At the ML-r²SCANh level, hexagonal K$_3$Nb$_3$O$_6$(BO$_3$)$_2$ [P$\bar{6}$2m, No. 189] shows a static relative permittivity of 46.8.
At the ML-r²SCAN+rVV10 level, I4/m Nb5Te4(100) on R-3m SrCN2(11-20) (remark: this method failed a lab check) shows a work of separation of 0.26 J m-2.
At the ML-r²SCAN+rVV10 level, orthorhombic Li$_4$Sm$_4$Se$_7$S [Cmcm, No. 63] (remark: without LO-TO splitting) shows a maximum zone-center phonon frequency (no LO-TO splitting) of 405 cm-1.
At the ML-r²SCAN+rVV10 level, monoclinic C$_{13}$H$_{12}$N$_4$O$_3$S [P2$_1$/m, No. 11] shows a bulk modulus B$_0$ of 14.0 GPa.